ML estimates (not calculations)

formula  symmetry  method  remark  highest Γ-point phonon frequency [cm^-1]
Zn₂Cd₄SeS₅  Cmc2₁  ML-r²SCAN  without LO-TO splitting  311
DyAuTl2  I4/mmm  ML-r²SCAN  without LO-TO splitting  118